Estimated by a model fitted to DFT

rhombohedral LaAlO3, Ge substituting for La paired with Nb substituting for La / ML-estimated HSE06 / neutral binding energy 1.37 eV
cubic InP (F-43m), K on In's site next to interstitial O / ML-HSE06 / binding energy (positive if they attract) (K_In(-2) + O_i(0) → K_In–O_i(-2)) 0.23 eV
cubic Sc2O3 (Ia-3), C on the Sc sublattice in the first coordination shell of the Mg_Sc substitutional defect / surrogate HSE06 / charge-neutral pair binding energy 4.59 eV
monoclinic ZrO2 (P21/c), substitutional In on the Zr sublattice beside As at a Zr site / ML-estimated HSE06 / pair binding energy at total charge -4 -0.28 eV
o-HfO2 (Pca21), Si on O's site next to interstitial O / surrogate HSE06 / binding energy at E_F = mid-gap 3.28 eV
fluorite CaF2, hafnium substituting for calcium next to scandium at a calcium site / surrogate HSE06 / complex binding energy for total charge +2 -0.09 eV
wurtzite GaN, As_N substitutional defect paired with a single I atom replacing N at nearest-neighbour distance / ML-HSE06 / binding energy for all-neutral constituents 0.18 eV
β-Ga2O3, Ti in place of one Ga atom paired with W substituting for Ga / ML-HSE06 / binding energy (positive if they attract) (Ti_Ga(+1) + W_Ga(+2) → Ti_Ga–W_Ga(+3)) -0.68 eV
zinc-blende AlAs, Zn substituting for Al beside Al on the As site / ML-predicted HSE06 / binding energy (positive if they attract) (Al_As(+1) + Zn_Al(-1) → Al_As–Zn_Al(0)) 0.93 eV
silicon, interstitial vanadium atom neighboring a substitutional tellurium atom / ML-predicted HSE06 / pair binding energy for neutral defects (positive means attraction) 0.98 eV
ZrSiO4 (I41/amd), Be on Si's site next to Br on O's site / estimated HSE06 / binding energy of the +1 complex 2.17 eV
cubic Y2O3 (Ia-3), La_Y substitutional defect adjacent to a single Zr atom replacing Y / ML-predicted HSE06 / binding energy with the Fermi level at the conduction band's bottom 0.11 eV